{"compound": "ZrGe/GaN (000-1)", "method": "ML-r2SCAN with HSE06 band edges", "remark": "this method failed a lab check", "Ec − EF at the interface [eV]": 0.5}
{"compound": "CaPb3/Si (110)", "method": "ML-r2SCAN with HSE06 band edges", "remark": "this method failed a lab check", "Ec − EF at the interface [eV]": 0.6}
{"compound": "Sc5Si3/Si (001), with segregated Be", "method": "ML-r2SCAN with HSE06 band edges", "remark": "this method failed a lab check", "Ec − EF at the interface [eV]": 0.2}
{"compound": "IrGa/AlN (0001)", "method": "ML-r2SCAN with HSE06 band edges", "remark": "this method failed a lab check", "Ec − EF at the interface [eV]": 2.8}
{"compound": "PtCoO2 on Ga2AsSb(110)", "method": "ML-r2SCAN with HSE06 band edges", "remark": "this method failed a lab check", "Ec − EF at the interface [eV]": 0.1}
{"compound": "TaSi2/Ge (111)", "method": "ML-r2SCAN with HSE06 band edges", "remark": "this method failed a lab check", "Ec − EF at the interface [eV]": 0.6}
{"compound": "ScNi2Ga/AlGaSb2 (110)", "method": "ML-r2SCAN with HSE06 band edges", "remark": "this method failed a lab check", "Ec − EF at the interface [eV]": 0.2}
{"compound": "WIr/Si (110), with segregated Pd", "method": "ML-r2SCAN with HSE06 band edges", "remark": "this method failed a lab check", "Ec − EF at the interface [eV]": 0.7}
{"compound": "ScCo on GaN(0001)", "method": "ML-r2SCAN with HSE06 band edges", "remark": "this method failed a lab check", "Ec − EF at the interface [eV]": 0.7}
{"compound": "PtIn2/InGaP2 (001)", "method": "ML-r2SCAN with HSE06 band edges", "remark": "this method failed a lab check", "Ec − EF at the interface [eV]": 1.0}
{"compound": "ZrOs2/AlGaN2 (0001)", "method": "ML-r2SCAN with HSE06 band edges", "remark": "this method failed a lab check", "Ec − EF at the interface [eV]": 1.0}
{"compound": "NbIr3 on CdS(10-10)", "method": "ML-r2SCAN with HSE06 band edges", "remark": "this method failed a lab check", "Ec − EF at the interface [eV]": 0.2}
{"compound": "Ru2Si/InGaAs2 (001)", "method": "ML-r2SCAN with HSE06 band edges", "remark": "this method failed a lab check", "Ec − EF at the interface [eV]": 0.0}
{"compound": "ZrPd3/Si (001), with segregated La", "method": "ML-r2SCAN with HSE06 band edges", "remark": "this method failed a lab check", "Ec − EF at the interface [eV]": 0.4}
{"compound": "TiIr on Si(001), with segregated Er", "method": "ML-r2SCAN with HSE06 band edges", "remark": "this method failed a lab check; 4f levels left out", "Ec − EF at the interface [eV]": 0.3}
{"compound": "Ta5Si3/Ga2AsSb (001)", "method": "ML-r2SCAN with HSE06 band edges", "remark": "this method failed a lab check", "Ec − EF at the interface [eV]": 0.2}
{"compound": "TaPt3/Ge (001)", "method": "ML-r2SCAN with HSE06 band edges", "remark": "this method failed a lab check", "Ec − EF at the interface [eV]": 0.6}
{"compound": "Sc5Si3/Si (110), with segregated Al", "method": "ML-r2SCAN with HSE06 band edges", "remark": "this method failed a lab check", "Ec − EF at the interface [eV]": 0.3}
{"compound": "Ru2B3/Ga2AsSb (110)", "method": "ML-r2SCAN with HSE06 band edges", "remark": "this method failed a lab check", "Ec − EF at the interface [eV]": 0.0}
{"compound": "Rh2Sn/SiGe (110)", "method": "ML-r2SCAN with HSE06 band edges", "remark": "this method failed a lab check", "Ec − EF at the interface [eV]": 0.8}
{"compound": "YSb on Ge(111)", "method": "ML-r2SCAN with HSE06 band edges", "remark": "this method failed a lab check", "Ec − EF at the interface [eV]": 0.4}
{"compound": "NiSi/AlGaN2 (10-10)", "method": "ML-r2SCAN with HSE06 band edges", "remark": "this method failed a lab check", "Ec − EF at the interface [eV]": 1.6}
{"compound": "NiSb2/Si (111), with segregated As", "method": "ML-r2SCAN with HSE06 band edges", "remark": "this method failed a lab check", "Ec − EF at the interface [eV]": 0.5}
{"compound": "Pt7Cu/Cd2SeTe (110)", "method": "ML-r2SCAN with HSE06 band edges", "remark": "this method failed a lab check", "Ec − EF at the interface [eV]": -0.1}